Machine-learning estimates, not calculations

When substitutional S on the Si site complexed with Na at an interstitial site (S_Si–Naᵢ) in 4H-silicon carbide [P6₃mc] is calculated with ML-HSE06, the binding energy (positive if they attract) (Fermi level at the conduction band's bottom) is 0.87 eV.
When substitutional In on the Zr site complexed with a vacancy on the Hf sublattice (InZr–VHf) in HZO (HfZrO₄) [Pc] (an ordered alloy) is calculated with ML-predicted HSE06 (remark: shallow levels aren't counted), the transition level above valence band (-3/-5) is 2.16 eV.